# Neural-network predictions for possibly hypothetical materials

Calculations on hexagonal Rh3La7 (P6_3mc) with ML-r2SCAN (remark: probably metallic, and in good metals electrons carry most of the heat) yield a κL,min of 0.322 W/m-K.
With ML-r2SCAN+rVV10 and r2SCAN, we obtain for monoclinic ZnC10P2H8Cl2 (C2/m) a valence-band Fröhlich constant of 2.33.
Calculations on tetragonal Ga10RhBa2 (I4/mmm) with ML-r2SCAN yield a Fermi-level density of states of 0.346 per eV per atom.
With ML-r2SCAN, we obtain for orthorhombic GaVTa2 (Ama2) a 11 component of the elastic stiffness tensor in Voigt notation of 306 GPa.